Surrogate-model predictions for possibly hypothetical materials (not first-principles results)

When an InAlAs (In fraction 0.125)/In0.0625Al0.9375As0.5625P0.4375 heterostructure on a (001) In0.375Ga0.625As substrate is calculated with ML-HSE06 + SOC (remark: this method failed a lab check), the hole barrier from the first layer into the second is 0.11 eV.
When Ce migration by the vacancy mechanism in Cs9K3CeFe3Br21 (P3) (charge: 1, path: the easiest) is calculated with ML-r2SCAN+U+rVV10 on a learned potential's paths, the migration barrier is 2.01 eV.
When monoclinic AgVS2 (C2/c) is calculated with ML-HSE06 hybrid DFT, the electronic permittivity is 9.2.
We ran an ML model of a dielectric-dependent hybrid + SOC on a BiGaO3/KTaO3 heterostructure on a (001) CaZr0.5Ge0.5O3 substrate (remark: this method failed a lab check) and found that its hole barrier from the first layer into the second is 1.05 eV.